Formula	Symmetry	System	Functional	Remark	Result
Os(0001) bonded to CaWO₄(001)	-	-	ML-r²SCAN+rVV10	this method failed a lab check	work of separation 0.88 J/m²
Zr8GeTe2S27	Pm	-	ML-r²SCAN+rVV10	-	mean electron effective mass 0.80 electron masses
Ge₂H₈Cl₆CuNZr	P2₁/c, No. 14	-	ML-r²SCAN+rVV10	-	hole mass 9.3 m_e
Zn6Ga2Co13NiSn10	P-62m	-	ML-r²SCAN+rVV10	-	bulk modulus 123 GPa
junction between LaScO₃ and SrHfO₃, coherently strained to (001)-oriented NaNbO₃	-	-	an ML model of a dielectric-dependent hybrid + spin-orbit coupling	this method failed a lab check	electron barrier from the first layer into the second -0.47 eV
ErHg₂Cd	Fm3̄m, No. 225	-	ML-r²SCAN	-	shear modulus 22.3 GPa
KMg₅Sn₂	R3̄m, No. 166	(0001) slab	ML-r²SCAN	-	work function 1.91 eV
tetragonal TaO₂(100)/SiO₂(001) (I4̄2d)	-	-	ML-r²SCAN+rVV10 with HSE06 band edges	this method failed a lab check	electron barrier 2.97 eV
Rb₂KSbBr₆	Fm3̄m, No. 225	-	ML-HSE06	-	predicted band gap 3.54 eV
CrSO₄·3H₂O	Cc, No. 9	-	ML-r²SCAN and HSE06	-	static dielectric constant 5.79
interface between PtSn and diamond(001)	-	-	ML-r²SCAN with HSE06 band edges	this method failed a lab check	electron barrier 4.59 eV
HfMo₂Sn₄	I4/mmm, No. 139	-	ML-r²SCAN	-	bulk modulus 131 GPa
Sr₃Ni₂O₆	R3̄c, No. 167	-	ML-HSE06	-	static dielectric constant 13.3
CsMgTiF6	Imma	-	ML-r²SCAN+U	-	shear modulus 31.0 GPa
LiNbO₃	R3c, No. 161	Ca_Li, under the most favorable growth conditions for the defect	ML-r²SCAN with HSE06 band edges	further charges may be stable	formation energy with Fermi level in mid gap -0.97 eV
BiSb₃O₆	Pm, No. 6	-	ML-r²SCAN+rVV10	-	mean lattice thermal conductivity with one isotope of each element at 300 K by the Boltzmann equation in r2SCAN 1.25 W/(m K)
Pnnm RuAs2(101) on F-43m BN(110)	-	-	ML-r²SCAN+rVV10 with HSE06 band edges	-	valence offset (film less substrate) 2.34 eV
CsZr₂Br₉	P2/c, No. 13	-	ML-r²SCAN+rVV10	-	hole mass 3.8 m_e
TiF₄	I4₁/a, No. 88	-	ML-r²SCAN+U	without LO-TO splitting	highest zone-center phonon frequency 742 cm⁻¹
Al31VO48	R3	-	ML-r²SCAN	-	shear modulus 153 GPa
junction between Cd₀.₅₆₂₅Zn₀.₄₃₇₅Se and AlSb₀.₉₃₇₅As₀.₀₆₂₅, coherently strained to (001)-oriented Zn₀.₄₃₇₅Cd₀.₅₆₂₅Se	-	-	ML-HSE06 + spin-orbit coupling	this method failed a lab check	electron barrier from the first layer into the second 0.84 eV
KSrTlCl₆	P3̄1c, No. 163	-	ML-r²SCAN+rVV10	-	mean electron effective mass 1.57 electron masses
Cs₂UO₂(P₂O₇)	Pmmn, No. 59	Nb_U, under the most favorable growth conditions for the defect	ML-r²SCAN with HSE06 band edges	further charges may be stable	formation energy with Fermi level in mid gap 2.04 eV
CaPtBe	Pnma, No. 62	(103) slab	ML-r²SCAN	-	work function 3.18 eV
non-crystalline Mg–Si–Ta–O–N (21.6 at.% Mg, 15.5 at.% Si, 3.7 at.% Ta, 54.6 at.% O and 4.7 at.% N)	-	-	ML-HSE06	a learned potential made the glass	predicted gap with tail states 4.72 eV
Sr₂KIrN₆	P1̄, No. 2	-	ML-r²SCAN	-	hole mass 3.15 m_e
film of MoSi₃ on a-HfSiO₄	-	-	ML-r²SCAN	a learned potential made the glass	unrelaxed work of separation 0.80 J/m²
Ca5Ag12Pt8Au5	F-43m	-	ML-r²SCAN	-	shear modulus 35.1 GPa
amorphous Ta76Sb24 oxide	-	-	ML-r²SCAN	a learned potential made the glass	formation energy -2.62 eV/atom
amorphous P60B15La25	-	-	ML-r²SCAN	a learned potential made the glass	formation energy -0.82 eV/atom
TiGe₂H₆C₃O₃	R3, No. 146	(011̄2) slab	ML-r²SCAN+rVV10	-	ionization potential 5.82 eV
cubic ScAl₃(100)/tetragonal Cu₂ZnGeSe₄(001)	-	-	ML-r²SCAN+rVV10 with HSE06 band edges	this method failed a lab check	electron barrier 0.18 eV